Mn3Al10Cu4Ru3 [Pmc21] by ML-r²SCAN => formation energy -0.4 eV per atom
YMg₂Au₂Zn₂ [R3̄m] by ML-r²SCAN => formation energy -0.5 eV per atom
Y₃RuIn₃Ge₂ [P6̄2m] by ML-r²SCAN => formation energy -0.7 eV per atom
Ni₃In₂Bi₅ [C2/m] by ML-GGA-PBEsol => formation energy -0.1 eV per atom
KLaZr2O6 [Imm2] by ML-r²SCAN => formation energy -3.5 eV per atom
Ni4Zn3Ge [Im-3m] by ML-r²SCAN => formation energy -0.2 eV per atom
C₁₆H₁₁NO [P1̄] by ML-r²SCAN+rVV10 => formation energy 0.0 eV per atom
CrIr2Pt [Pmma] by ML-r²SCAN => formation energy -0.2 eV per atom
PON [P4₁] by ML-r²SCAN => formation energy -1.2 eV per atom
Sr₂Ir₃AuGe₄ [P4̄m2] by ML-r²SCAN => formation energy -0.6 eV per atom
Cd₆Fe₂O₉ [P3̄1m] by ML-r²SCAN+U => formation energy -1.4 eV per atom
Y₃InNi₄Pt₄ [R3m] by ML-r²SCAN => formation energy -0.8 eV per atom
Y₄C₃N [R3̄m] by ML-r²SCAN => formation energy -0.7 eV per atom
Cs3Rb3Ag2Hg4Cl16 [C2/c] by ML-r²SCAN+rVV10 => formation energy -1.5 eV per atom
Ag₂MgSnSe₄ [I4̄] by ML-HSE06+D3 => formation energy -0.6 eV per atom
SiTe₃ [P2₁/c] by ML-HSE => formation energy 0.0 eV per atom